Rough figures, taken from calculations and perturbed at random

gallium(III) oxide (Ga2O3) in C2/m, monoclinic, Ga-vacancy-assisted migration of Ga-site Ti, β-phase, q = -2 | approximate HSE06 hybrid DFT | barrier to migration in the [0 1 0] direction: 2.63 eV
α-aluminum oxide, Hf-Zr pair (Hf_Al–Zr_Al) | approximate HSE06 hybrid DFT (remark: some electrons of Hf_Al–Zr_Al(-3) may be the host's own; some electrons of Hf_Al(-2) may be the host's own) | complex binding energy for n-type limit, E_F = E_c (energy cost of separating the pair): 1.73 eV
wurtzite gallium nitride in P6_3mc, hexagonal, Mg-vacancy pair (Mg_Ga–V_N) | approximate HSE06 hybrid DFT | complex binding energy for n-type limit, E_F = E_c (energy cost of separating the pair): 0.69 eV
hafnia (HfO2) in Pca2_1, orthorhombic, Ta-Y pair (Ta_Hf–Y_Hf) | approximate HSE06 hybrid DFT | charge-state transition level (0/-) referenced to the VBM: 5.23 eV
w-aluminum nitride, Zr-vacancy pair (Zr_Al–V_Al) | approximate HSE06 hybrid DFT (remark: v_Al can rearrange into a lower defect) | complex binding energy for neutral defects (energy cost of separating the pair): 4.19 eV